At the ML-r2SCAN+rVV10 level, SnMoS4 (space group P-62m) shows an electron effective mass of 0.6 electron masses.